Estimated by a model fitted to DFT

| Formula | Theory | Remark | Work of separation [J/m²] |
|---|---|---|---|
| Pnma Sb2Se3(101) on F-43m InP(100) | ML-r2SCAN+rVV10 | - | 0.6 |
| Ti (0001)/corundum-structured In2O3 (01−12) interface | ML-r2SCAN+rVV10 | this method failed a lab check: a work of adhesion's change between two substrates | 5 |
| I41/amd YSi2(103) on P63/mmc Zn(0001) | ML-r2SCAN+rVV10 | - | 1.2 |
| CoAl (110)/Si-terminated La2SiO5 (010) interface | ML-r2SCAN+rVV10 | this method failed a lab check: a work of adhesion's change between two substrates | 0.9 |
| Fm-3m Ar(100) on Pnma Sr3SiO(010) | ML-r2SCAN+rVV10 | - | 0.1 |
| orthorhombic CaAg (111) on rhombohedral MgCN2 (01-12) | ML-r2SCAN+rVV10 | this method failed a lab check: work of separation | 0.6 |
| bcc W (100) on rhombohedral KLaS2 (10-14) | ML-r2SCAN+rVV10 | this method failed a lab check: work of separation | 1.5 |
| Zr (0001)/4H-structured SiC (10−10) interface | ML-r2SCAN+rVV10 | this method failed its lab check | 4.2 |
| rock-salt KI (100) on orthorhombic Sr2Ge (100) | ML-r2SCAN+rVV10 | - | 0.4 |
| I4/mmm In(101) on C2/m Ni3Sn4(001) | ML-r2SCAN+rVV10 | - | 1.4 |
| trigonal Sc2C (0001) on tetragonal Sn (100) | ML-r2SCAN+rVV10 | - | 2.9 |
| hexagonal La (0001) on tetragonal Cu2HgGeS4 (110) | ML-r2SCAN+rVV10 | this method failed a lab check: work of separation | 2.6 |